Calculated results with some random noise added

## α-quartz SiO2, F at an interstitial site directly beside one Mg atom in place of a host Si atom
approximate HSE06 results
remark: Mg_Si–F_i(-3) may not be converged; Mg_Si–F_i can rearrange into a lower defect; F_i can rearrange into a lower defect
defect-pair binding energy for Mg_Si(-2) + F_i(-1) → Mg_Si–F_i(-3): -0.62 eV

## wurtzite GaN, Ga vacancy beside substitutional Si on the Ga sublattice
approximate HSE06 results
binding energy of the complex formed via Si_Ga(+1) + v_Ga(0) → Si_Ga–v_Ga(+1): 0.66 eV